Worth remembering: Rb2LaNb2ClSe7 has an ML-estimated average volume per atom of 29.8 Å³/atom.
Worth remembering: Li4.9Ba0.1Tl2 has an ML-estimated average volume per atom of 20.2 Å³/atom.
Worth remembering: KFeV2O7 (P21/c) has an ML-estimated average volume per atom of 14.81 Å³/atom.
Worth remembering: As2H10S4N2O has an ML-estimated average volume per atom of 13.25 Å³/atom.
Worth remembering: Na2HfCl6 (sodium hexachlorohafnate) has an ML-estimated average volume per atom of 22.3 Å³/atom.
Worth remembering: OH2P3N2Cl11 has an ML-estimated average volume per atom of 23.5 Å³/atom.
Worth remembering: Pr8B7Br7 has an ML-estimated average volume per atom of 22.1 Å³/atom.